Output of a DFT surrogate (not simulated directly)

ML-r2SCAN run on Nd2Cd6S9 (P31m) finished: compression modulus = 58 GPa
ML-r2SCAN run on GdTiGeBi3O10 (I41md) finished: compression modulus = 113 GPa
ML-r2SCAN run on tetragonal TiPdO4 (I-4m2) finished: compression modulus = 181 GPa
ML-PBEsol run on Cr3B4 (Immm) finished: compression modulus = 307 GPa
ML-r2SCAN+rVV10 run on tetragonal La11SrSb4Te8 (P4/mmm) finished: compression modulus = 57 GPa
ML-r2SCAN run on YLaAu5Ge2 (P-4m2) finished: compression modulus = 102 GPa
ML-r2SCAN run on Cs3K2Rb3Ce2Pu2Se12 (P-1) finished: compression modulus = 23.3 GPa
ML-r2SCAN+U run on monoclinic Cd2P2O7 (C2/c) finished: compression modulus = 98 GPa